Estimates, from a fitted model

# ML-estimated band-gap energy [eV]; ML-estimated formation enthalpy [eV/atom]; ML-estimated bulk modulus B [GPa]; ML-estimated highest phonon frequency [cm⁻¹]
KBi5S8: 1.0, -0.47, 37.0, 295
Cs2I5.91In0.06Sn0.94: 1.2, -1.07, 10.4, 172
ErRhO3: 1.8, -2.52, 202, 648
BaBi2O4: 3.0, -1.80, 26.2, 641
SrZn3SnSb2P2: 0.44, -0.42, 56, 296
Ba2CdO3: 3.2, -2.40, 82, 480
CuN5: 3.3, 0.78, 12.8, 2116
KScV4O12: 2.6, -2.61, 45.5, 1007
K2MgGeO4: 5.2, -2.35, 59, 800
LiLaSnS4: 2.5, -1.47, 43.1, 403
CeTb0.25Tm0.75S3: 1.3, -2.38, 81, 325
Al0.135Ga0.365In0.5As0.01P0.99: 2.1, -0.46, 77, 421
SmCa3CrBN6: 1.9, -1.23, 108, 1354
Fe2ZnS4: 0.71, -0.69, 75, 369
Sn0.83Ge0.17Se: 0.9, -0.41, 34.4, 199
Ag2Hg3Se4: 0.72, -0.20, 42.4, 204